# Properties predicted by machine learning for possibly hypothetical materials (not calculations)

Compound & Theory & Valence offset (film less substrate) [eV] \\
\hline
cubic BaSnO$_3$ (100)/cubic Ba$_2$MgWO$_6$ (111) interface & ML-r2SCAN+rVV10 with HSE06 band edges & 0.12 \\
rhombohedral NaInS$_2$ (10$\bar{1}$4)/cubic Sn (111) interface & ML-r2SCAN+rVV10 with HSE06 band edges & -2.40 \\